None of the values below was calculated or measured; each is a machine-learned estimate of what the named method would yield. Some random noise has been added.

For the interstitial trapping energy (energy before capture minus energy after, neutral charge states throughout) of H at an interstitial site attached to a vacancy whose nearest neighbours include one Si in Ge, ML-HSE06 yields 2.32 eV.
For the pair binding energy for a pair of adjacent defects in SiGe (F-43m) comprising Mn at an interstitial site and Ba occupying one Ge site (remark: all defects neutral), the ML-HSE06 value is 2.5 eV.
Applied to the nearest-neighbour configuration of a single Ge atom replacing Ga and the Ni interstitial in In0.5Ga0.5As, with In and Ga in alternate (001) planes (the real alloy is mostly random), ML-HSE06 gives the binding energy (drop in energy from two distant neutral defects to one neutral pair) as 0.1 eV.
Applied to Ir(111) deposited over 7.5e14 atoms/cm² of B on M′-fergusonite-type YTaO4(010) (remark: not checked against measurements), ML-r2SCAN gives the work of separation as about 1.6 J/m2.
For the segregation energy per atom (most stable interface position minus a position inside the semiconductor) of Hf at an interstitial site located at the Si(110)/Hf boundary (remark: an idealized interface), ML-r2SCAN yields -2.5 eV.
For Ta at an interstitial site at the interface between TaGe2 and Si(110) (remark: an idealized interface), the segregation energy (minimum dopant energy over interface sites minus its energy within the semiconductor) expected from ML-r2SCAN is -3.0 eV.
Going by ML-r2SCAN, the dopant segregation energy (positive if the dopant prefers the semiconductor interior to every interface site) for one Nb atom in an interstitial position sitting between the Hf2Si film and the SiGe(001) surface (remark: an idealized interface) should be about -2.19 eV.
Our ML-HSE06 estimate of the pair dissociation energy (energy needed to split the neutral pair into isolated neutral defects) for the first-neighbour pair formed by Ti on the Si sublattice and Zr on the Si sublattice in Si is about 2.08 eV.
Going by ML-r2SCAN, the dopant segregation energy (best interface site relative to the semiconductor interior, negative if the interface is preferred) for interstitial O sitting between the PtSi film and the Ge(111) surface (remark: an idealized interface) should be about -0.4 eV.
